| formula | functional | remark | density [g/cm³] |
|---|---|---|---|
| a-HfWTeOx (Hf:W:Te = 38:33:29) | ML-r2SCAN+rVV10 | a learned potential made the glass | 6.6 |
| amorphous Hf55K32Co13 oxide | ML-r2SCAN+rVV10 | a learned potential made the glass | 6.9 |
| amorphous Sn77Y23 oxynitride with 40% N | ML-r2SCAN+rVV10 | a learned potential made the glass | 6.2 |
| a-As–Sb–Te (22 at.% As, 37 at.% Sb and 41 at.% Te) | ML-r2SCAN+rVV10 | a learned potential made the glass | 5.8 |